# Learned estimates of DFT results for possibly hypothetical materials

According to ML-r2SCAN, AuTc on an a-HfO₂ substrate (remark: a learned potential made the glass) has a unrelaxed work of separation of 0.8 J/m².
According to ML-r2SCAN, crystalline HfZrN₂ on an a-ZrO₂ substrate (remark: a learned potential made the glass) has a unrelaxed work of separation of 2.4 J/m².
According to ML-r2SCAN, IrCu on an a-HfO₂ substrate (remark: a learned potential made the glass) has a unrelaxed work of separation of 1.7 J/m².
At the ML-r2SCAN level, Al3Au on amorphous Al2O3 with 7 O/nm² between them (remark: a learned potential made the glass) shows a unrelaxed work of separation of 3.0 J/m².
According to ML-r2SCAN, crystalline W₃MoC₄ on an a-HfO₂ substrate, interfacial oxygen 4.5 nm⁻² (remark: a learned potential made the glass) has a unrelaxed work of separation of 3.5 J/m².
According to ML-r2SCAN, crystalline La on amorphous Al2O3 (remark: a learned potential made the glass) has a unrelaxed work of separation of 3.5 J/m².
According to ML-r2SCAN, largely disordered NiTa on an a-HfSiO₄ substrate (remark: a learned potential made the glass) has a unrelaxed work of separation of 2.5 J/m².
At the ML-r2SCAN level, crystalline Cu on amorphous ZrO2 (remark: a learned potential made the glass) shows a unrelaxed work of separation of 0.8 J/m².
According to ML-r2SCAN, ScTa on amorphous Al2O3 (remark: a learned potential made the glass) has a unrelaxed work of separation of 4.0 J/m².
According to ML-r2SCAN, Pb3Pt on amorphous HfO2 with 2 O/nm² between them (remark: a learned potential made the glass) has a unrelaxed work of separation of 1.3 J/m².
At the ML-r2SCAN level, largely disordered Cd₃Ca on an a-Al₂O₃ substrate (remark: a learned potential made the glass) shows a unrelaxed work of separation of 1.9 J/m².
At the ML-r2SCAN level, crystalline Ru3W on amorphous Al2O3 with 2 O/nm² between them (remark: a learned potential made the glass) shows a unrelaxed work of separation of 1.8 J/m².
At the ML-r2SCAN level, largely disordered NbPt on an a-ZrO₂ substrate, interfacial oxygen 2 nm⁻² (remark: a learned potential made the glass) shows a unrelaxed work of separation of 4.0 J/m².
At the ML-r2SCAN level, MnRu on an a-HfO₂ substrate (remark: a learned potential made the glass) shows a unrelaxed work of separation of 2.2 J/m².
At the ML-r2SCAN level, crystalline Pb₃TiC₄ on an a-Al₂O₃ substrate (remark: a learned potential made the glass) shows a unrelaxed work of separation of 0.8 J/m².
At the ML-r2SCAN level, Ba₃Ti on an a-Al₂O₃ substrate, interfacial oxygen 4.5 nm⁻² (remark: a learned potential made the glass) shows a unrelaxed work of separation of 2.5 J/m².
According to ML-r2SCAN, Ti3Si on amorphous Al2O3 (remark: a learned potential made the glass) has a unrelaxed work of separation of 2.8 J/m².
At the ML-r2SCAN level, crystalline Ta₃YN₄ on an a-Al₂O₃ substrate, interfacial oxygen 4.5 nm⁻² (remark: a learned potential made the glass) shows a unrelaxed work of separation of 4.1 J/m².
According to ML-r2SCAN, Lu₃Ni on an a-HfO₂ substrate (remark: a learned potential made the glass) has a unrelaxed work of separation of 4.0 J/m².
At the ML-r2SCAN level, Pb3Ni on amorphous SiO2 (remark: a learned potential made the glass) shows a unrelaxed work of separation of 0.0 J/m².
At the ML-r2SCAN level, Ag₃W on an a-Al₂O₃ substrate (remark: a learned potential made the glass) shows a unrelaxed work of separation of 0.6 J/m².
At the ML-r2SCAN level, Ir₃Ta on an a-Al₂O₃ substrate (remark: a learned potential made the glass) shows a unrelaxed work of separation of 2.0 J/m².
At the ML-r2SCAN level, aluminum on an a-SiO₂ substrate (remark: a learned potential made the glass) shows a unrelaxed work of separation of 0.9 J/m².
According to ML-r2SCAN, crystalline Nb₃Hf on an a-Al₂O₃ substrate, interfacial oxygen 2 nm⁻² (remark: a learned potential made the glass) has a unrelaxed work of separation of 2.7 J/m².
According to ML-r2SCAN, crystalline Ru₃Hf on an a-HfO₂ substrate, interfacial oxygen 7 nm⁻² (remark: a learned potential made the glass) has a unrelaxed work of separation of 3.5 J/m².
According to ML-r2SCAN, crystalline Ti₃YN₄ on an a-HfO₂ substrate (remark: a learned potential made the glass) has a unrelaxed work of separation of 2.0 J/m².
According to ML-r2SCAN, crystalline HfTaC₂ on an a-Al₂O₃ substrate, interfacial oxygen 2 nm⁻² (remark: a learned potential made the glass) has a unrelaxed work of separation of 3.3 J/m².
According to ML-r2SCAN, crystalline W3Zr on amorphous HfSiO4 with 2 O/nm² between them (remark: a learned potential made the glass) has a unrelaxed work of separation of 2.1 J/m².
At the ML-r2SCAN level, MgMo on amorphous HfO2 with 2 O/nm² between them (remark: a learned potential made the glass) shows a unrelaxed work of separation of 2.7 J/m².
According to ML-r2SCAN, CdPt on an a-Al₂O₃ substrate (remark: a learned potential made the glass) has a unrelaxed work of separation of 1.1 J/m².
At the ML-r2SCAN level, PtCa on an a-SiO₂ substrate (remark: a learned potential made the glass) shows a unrelaxed work of separation of 1.7 J/m².
According to ML-r2SCAN, crystalline tungsten mononitride on an a-ZrO₂ substrate, interfacial oxygen 4.5 nm⁻² (remark: a learned potential made the glass) has a unrelaxed work of separation of 4.2 J/m².